Estimates, from a fitted model

# ML-estimated elastic stiffness constant C44 [GPa]; ML-estimated bulk modulus B [GPa]; ML-estimated thermal conductivity [W/(m K)]; ML-estimated shear modulus [GPa]
F2 = 1.66 4.01 2.3 3.52
Nd3FeAl9Ge5 = 47.4 85 10 46.1
Zr1.29Ge1.71N4 = 95 182 9 94
Mn5FeF12 = 33.9 94 3.3 32.5
Nb2NiAs = 104 190 10 87
Cr0.85Fe0.15 = 112 181 12 111
Hf0.31Ti0.69 = 44.2 103 18 44.6
LiRb3Cr2O8 = 12.3 27.5 1.4 13.2
WTiV = 67 191 25 66
Sb3Cu = 27.2 54 3.6 24.4
Nb0.82Pt0.18 = 73 223 17 82
TaW = 92 252 90 93
TaRuO4 [I4_1md, no. 109] = 100 261 6.4 95
Cu0.94Au0.06 = 74 147 260 49.7
Mn0.9Zn0.1P = 75 115 4.2 84
Sr2HfMnBr2F8 = 24.8 53 0.9 23.3
O0.06C0.94 [P63/mmc] = 18.1 84 59 69
silicon sesquioxide (Si2O3) = 15.6 38.1 14 31.7
HoV0.5As0.5O4 = 53 142 6.0 58
Cu3Tc2Cl14 = 8.3 17.3 1.2 8.2
ErAlO3 = 141 211 6.7 123
CaIF = 13.2 24.4 2.3 15.1
Rb2SeBr6 = 9.4 16.1 0.56 7.7
MnTa2 [I4/mmm, no. 139] = 86 219 22 88